Estimates, from a fitted model

# ML-estimated band gap [electronvolts]; ML-estimated total thermal conductivity [W/(m K)]; ML-estimated Debye temperature Θ_D [K]
La2Mn2Se2S3: 1.39 1.4 250
CsHgBr0.36Cl2.64: 2.96 0.48 160
Sr2SmSbO6: 4.01 2.4 450
Ni0.96Co0.04SiO3: 4.29 5.8 650
Al0.39Ga0.61As: 1.93 13 350
Ba3Ti2O5F4: 3.60 1.9 340
BiOCl0.11Br0.89: 2.75 0.9 170
Ca3.84Sr0.16TiN4 (P-1): 2.22 3.2 490
InP0.99Sb0.01 (F-43m): 1.34 35 300
Ni3Fe2O5: 2.75 10 520
NaEuSrSe3: 1.78 1.7 200
Rb1.88K0.12SnBr3Cl3: 3.13 0.61 140
NiZn0.2Cu0.8PdO4: 1.17 4.4 380
TlAgS2: 1.31 1.1 170
Sr2.2La0.8Pb0.63Sb2.37Se8: 0.99 0.45 200
Sr16Ta4CO27: 4.44 1.6 380
Rb4F3Pd3S12: 1.68 1.2 190
KAgP2Se6: 2.06 0.74 160
Na3As0.25Sb0.75S3: 2.59 0.9 240
CdHg2S3: 1.32 1.3 180
Cs2GeTeCl6: 2.21 0.42 140
Cs2HfBr6: 4.20 0.54 120
K2IrO3: 0.36 2.6 270
Cu0.42Bi1.6Sn0.4Se3: 0.50 0.61 170
C16H8F2N2O1.96Se0.04: 1.63 2.8 300
ordered Cs0.5Li0.5Br: 6.84 0.60 160
GeSeS: 2.55 3.2 190
BaAs1.85P0.15O6: 4.92 2.8 370
Ba0.6Sr0.4O: 4.57 2.1 320
Sb2Te2.88Se0.12: 0.30 1.0 170
Al0.9As0.04Co0.1P0.96: 1.66 5.7 490
NaIn2SiAgS6: 2.76 0.75 230